These calculated values have been blurred a little, so none is exact

Al on Zr's site next to Ca on Zr's site in monoclinic ZrO2 in P21/c was studied in approximate HSE06, where its pairing energy (positive means attraction) for Fermi energy at the conduction band edge equals 0.14 eV.
Within approximate HSE06, Ge on Si's site next to interstitial Cu in α-quartz SiO2 in P3221 is found to have a pairing energy (positive means attraction) for (Ge(Si)–Cuᵢ)•• from Ge(Si)× + Cuᵢ•• of 0.2 eV.
A N(O)-Hᵢ pair in alpha-Al₂O₃ was studied in approximate HSE06, where its pairing energy (positive means attraction) for neutral defects equals 5.89 eV.
Within approximate HSE06, a Sr(Hf)-Liᵢ pair in monoclinic HfO₂ in P2₁/c (remark: the host may rearrange around Sr_Hf–Li_i(+2); a lower state of Sr_Hf–Li_i(+2) may be missing; the host may rearrange around Sr_Hf(+1)) is found to have a pairing energy (positive means attraction) for (Sr(Hf)–Liᵢ)•• from Sr(Hf)• + Liᵢ• of -0.52 eV.
C on Si's site next to Ge on Si's site in beta-Si3N4 in P63/m was studied in approximate HSE06 (remark: the host may rearrange around C_Si–Ge_Si(-4); some electrons of C_Si–Ge_Si(-4) may be the host's own; C_Si–Ge_Si(-4) may not be converged; C_Si(-4) can rearrange into a lower defect; some electrons of C_Si(-4) may be the host's own; C_Si(-4) may not be converged), where its pairing energy (positive means attraction) for Fermi energy at the conduction band edge equals -0.64 eV.
Within approximate HSE06, a Ga(Hf)-Mg(Hf) pair in HfZrO₄ in Pc (ordered alloy phase) (remark: the host may rearrange around Ga_Hf–Mg_Hf(-1); the host may rearrange around Mg_Hf(0)) is found to have a pairing energy (positive means attraction) for (Ga(Hf)–Mg(Hf))′ from Ga(Hf)′ + Mg(Hf)× of 0.01 eV.
A C(O)-N(O) pair in bixbyite In₂O₃ in Ia3̄ was studied in approximate HSE06 (remark: the host may rearrange around C_O(+4)), where its pairing energy (positive means attraction) for (C(O)–N(O))••• from C(O)•••• + N(O)′ equals 3.73 eV.
A Ca(Al)-Zn(Al) pair in AlN was studied in approximate HSE06, where its pairing energy (positive means attraction) for (Ca(Al)–Zn(Al))× from Ca(Al)× + Zn(Al)× equals 0.17 eV.